Surrogate-model predictions

{"compound": "NbIr3 (110) grown on CuGaSe2 (110)", "method": "ML-r2SCAN+rVV10", "remark": "this method failed a lab check: work of separation", "ideal work of separation (W_sep) [J m-2]": 2.83}
{"compound": "Na (110) grown on SrNbO3 (100)", "method": "ML-r2SCAN+rVV10", "ideal work of separation (W_sep) [J m-2]": 0.75}
{"compound": "Ti5Si3 (10-10) grown on LaZn (110)", "method": "ML-r2SCAN+rVV10", "ideal work of separation (W_sep) [J m-2]": 2.8}
{"compound": "SrSnO3 (010) grown on Cu3TaSe4 (100)", "method": "ML-r2SCAN+rVV10", "ideal work of separation (W_sep) [J m-2]": 0.95}
{"compound": "Hf(0001) on TiO2-ended SrTiO3(001) (cubic perovskite structure)", "method": "ML-r2SCAN+rVV10", "remark": "this method failed a lab check: a work of adhesion's change between two substrates", "separation work [J m-2]": 2.84}
{"compound": "TaB2 (10-12) grown on ZnSnSb2 (100)", "method": "ML-r2SCAN+rVV10", "remark": "this method failed a lab check: work of separation", "ideal work of separation (W_sep) [J m-2]": 1.88}
{"compound": "Sr2Nb5O9 (001) grown on ZrSi2 (010)", "method": "ML-r2SCAN+rVV10", "ideal work of separation (W_sep) [J m-2]": 1.96}
{"compound": "SrCaSi (100) grown on SiO2 (101) (I-42d)", "method": "ML-r2SCAN+rVV10", "ideal work of separation (W_sep) [J m-2]": 2.23}
{"compound": "TaTe2 (20-1) grown on BaPd (010)", "method": "ML-r2SCAN+rVV10", "ideal work of separation (W_sep) [J m-2]": 1.1}
{"compound": "Pm-3m CoGa(111) on Cmcm Nb2B3(010)", "method": "ML-r2SCAN+rVV10", "ideal work of separation (W_sep) [J m-2]": 5.13}
{"compound": "CuS (0001) grown on IrGe4 (10-11)", "method": "ML-r2SCAN+rVV10", "ideal work of separation (W_sep) [J m-2]": 1.47}
{"compound": "hexagonal MoTe2 (0001) grown on CdZnTe2 (112) [zincblende (110)]", "method": "ML-r2SCAN+rVV10", "ideal work of separation (W_sep) [J m-2]": 0.23}